Machine-learning estimates, not calculations

Calculations on a single P atom replacing O and a single Ca atom replacing Hf on neighbouring sites in monoclinic HfO2 with surrogate HSE06 yield an energy lowering upon pairing, Ca_Hf(0) + P_O(+5) → Ca_Hf–P_O(+5) of 3.25 eV.
With surrogate HSE06, we obtain for the S_As-F_i complex in zinc-blende GaAs a neutral complex dissociation energy of 1.79 eV.
With ML-HSE06, we obtain for an extra, interstitial Na atom beside N substituting for C in 3C-SiC a binding energy (positive if they attract) (N_C(+1) + Na_i(+1) → N_C–Na_i(+2)) of -0.55 eV.
With ML-predicted HSE06, we obtain for the 1NN complex of Ga on the Al sublattice with one Mn atom in an interstitial position in theta-Al2O3 (remark: shallow levels aren't counted) a 0/-1 thermodynamic level (from VBM) of 6.18 eV.